Estimated by a model fitted to DFT

Within ML-estimated r2SCAN+rVV10, C2/m TiO(20-1)/Pnnm NiSb2(010) is found to have a W_sep of 1.61 J/m2.
Pa-3 MgTe2(100)/Fm-3m MnS(100) was studied in ML-estimated r2SCAN+rVV10, where its W_sep equals 0.49 J/m2.